Compound & Space group & Method & Mean sound speed [km/s] \\
\hline
Mg8TiV8Se & C2/m & ML-DFT-r2SCAN & 3.48 \\
InGaMo2O8 & P-3m1, no. 164 & ML-r2SCAN+U & 2.59 \\
CrMnRh6 & P-6m2, no. 187 & ML-DFT-r2SCAN & 3.49 \\
Ti4Co8BiSb3 & R-3m & ML-DFT-r2SCAN & 3.36 \\
BaY2PdSe4 & R3, no. 146 & ML-r2SCAN+rVV10 & 2.34 \\
OSc2Au4 & Immm, no. 71 & ML-DFT-r2SCAN & 1.86 \\
AgSnInS4 & P21/m & ML-DFT-r2SCAN & 2.16 \\
Hf5WC6 & C2/m & ML-DFT-r2SCAN & 4.41 \\